Machine-learning estimates, not calculations

When a cubic La (100)/Zr2Si (101) junction is calculated with surrogate r2SCAN+rVV10, the interfacial work of separation is 2.4 J/m2.
We ran surrogate r2SCAN+rVV10 on a CuNbO3 (110)/InSb (110) junction and found that its interfacial work of separation is 0.7 J/m2.
When a KErS2 (0001)/La2GeI2 (0001) junction is calculated with surrogate r2SCAN+rVV10, the interfacial work of separation is 0.2 J/m2.
We ran surrogate r2SCAN+rVV10 on a BaS (100)/HfPdSn (100) junction and found that its interfacial work of separation is 1.4 J/m2.
When a CoS2 (100)/Cu2ZnSnS4 (100) junction is calculated with surrogate r2SCAN+rVV10 (remark: this method failed a lab check: work of separation), the interfacial work of separation is 0.6 J/m2.
We ran surrogate r2SCAN+rVV10 on a VN (100)/Ba2PCl (10-14) junction (remark: this method failed a lab check: work of separation) and found that its interfacial work of separation is 0.8 J/m2.
We ran surrogate r2SCAN+rVV10 on Fm-3m Pd(100) on I-42d AgInSe2(101) (remark: this method failed a lab check: work of separation) and found that its interfacial work of separation is 2.1 J/m2.
We ran surrogate r2SCAN+rVV10 on Pm-3m Pd3Sn(100) on P-6m2 ZrTe(11-20) and found that its interfacial work of separation is 2.8 J/m2.
We ran surrogate r2SCAN+rVV10 on a CdF2 (111)/Na3P (10-10) junction and found that its interfacial work of separation is 0.9 J/m2.
We ran surrogate r2SCAN+rVV10 on a TiGe2 (111)/TmAu (100) junction and found that its interfacial work of separation is 2.8 J/m2.
We ran surrogate r2SCAN+rVV10 on a MgPd (100)/Zr3AlN (021) junction and found that its interfacial work of separation is 4.1 J/m2.
We ran surrogate r2SCAN+rVV10 on a VTc (110)/Zr2Ni (101) junction and found that its interfacial work of separation is 4.2 J/m2.
When I4/mmm TiAl3(001) on Fm-3m Rh2P(110) is calculated with surrogate r2SCAN+rVV10, the interfacial work of separation is 3.8 J/m2.
We ran surrogate r2SCAN+rVV10 on a NbRu (110)/rhombohedral Al2O3 (0001) junction (remark: this method failed a lab check: work of separation) and found that its interfacial work of separation is 2.5 J/m2.
We ran surrogate r2SCAN+rVV10 on a NbP (103)/IrGe (001) junction and found that its interfacial work of separation is 2.2 J/m2.
We ran surrogate r2SCAN+rVV10 on an AuZn (110)/NbIr (101) junction and found that its interfacial work of separation is 3.2 J/m2.
When a CuAu3 (100)/Zn (10-10) junction is calculated with surrogate r2SCAN+rVV10, the interfacial work of separation is 2.4 J/m2.
When a bcc W (100)/VRh3 (110) junction is calculated with surrogate r2SCAN+rVV10, the interfacial work of separation is 5.9 J/m2.
We ran surrogate r2SCAN+rVV10 on Pbcn W2C(111) on Immm Na2PtO2(001) (remark: this method failed a lab check: work of separation) and found that its interfacial work of separation is 1.4 J/m2.
When Pm-3m SrMg(110) on P6/mmm MgB2(10-10) is calculated with surrogate r2SCAN+rVV10, the interfacial work of separation is 2.8 J/m2.
When I-42d MgSiAs2(001) on I-4 Cu2ZnGeTe4(001) is calculated with surrogate r2SCAN+rVV10, the interfacial work of separation is 1.1 J/m2.
We ran surrogate r2SCAN+rVV10 on a Mn2Au (103)/SrZn2P2 (10-11) junction (remark: this method failed a lab check: work of separation) and found that its interfacial work of separation is 1.3 J/m2.
When I4/mmm Mn2Au(001) on Fm-3m Co2FeSi(110) is calculated with surrogate r2SCAN+rVV10, the interfacial work of separation is 3.7 J/m2.
We ran surrogate r2SCAN+rVV10 on a HgF2 (100)/Ge (110) junction and found that its interfacial work of separation is 2.4 J/m2.